Approximate values from a learned model for possibly hypothetical materials

Mn3Ni2Te3 (#71) | ML-r2SCAN meta-GGA | resistivity times mean free path along best axis: 25 ×10⁻¹⁶ Ω m²
ZrMo (Pmma) | ML-r2SCAN meta-GGA | resistivity times mean free path along best axis: 7 ×10⁻¹⁶ Ω m²